{"formula": "ZrNBr (zirconium nitride bromide)", "sg": "R-3m", "xc": "ML-r2SCAN+rVV10", "vibrational Helmholtz free energy at 200 K [meV/atom]": 39}
{"formula": "Ba3Sr12GaCo6N13", "sg": "C2", "xc": "ML-DFT (r2SCAN)", "vibrational Helmholtz free energy at 200 K [meV/atom]": 22}
{"formula": "BiIn2O5", "sg": "P1", "xc": "ML-DFT (r2SCAN)", "vibrational Helmholtz free energy at 200 K [meV/atom]": 41}
{"formula": "Zr2MnAlSe5", "sg": "Cmc21", "xc": "ML-DFT (r2SCAN)", "vibrational Helmholtz free energy at 200 K [meV/atom]": 6}
{"formula": "CsInF4", "sg": "P21", "xc": "ML-DFT (r2SCAN)", "vibrational Helmholtz free energy at 200 K [meV/atom]": 14}
{"formula": "Li2Ga4AsPSe4", "sg": "P4mm", "xc": "ML-DFT (r2SCAN)", "vibrational Helmholtz free energy at 200 K [meV/atom]": 14}
{"formula": "Bi2RhPb3O6F3", "sg": "I-4m2", "xc": "ML-DFT (r2SCAN)", "vibrational Helmholtz free energy at 200 K [meV/atom]": 20}
{"formula": "B2CO", "sg": "P-4m2", "xc": "ML-DFT (r2SCAN)", "vibrational Helmholtz free energy at 200 K [meV/atom]": 138}
{"formula": "SrZrNi2Sb2", "sg": "I-42d", "xc": "ML-DFT (r2SCAN)", "vibrational Helmholtz free energy at 200 K [meV/atom]": 4}
{"formula": "NiIr2Se4", "sg": "C2/m", "xc": "ML-DFT (r2SCAN)", "vibrational Helmholtz free energy at 200 K [meV/atom]": 7}
{"formula": "Ba4As2ON4", "sg": "Cmce", "xc": "ML-DFT (r2SCAN)", "vibrational Helmholtz free energy at 200 K [meV/atom]": 20}
{"formula": "Cu2Bi6Te2MoO18", "sg": "P21/c", "xc": "ML-DFT (r2SCAN)", "vibrational Helmholtz free energy at 200 K [meV/atom]": 37}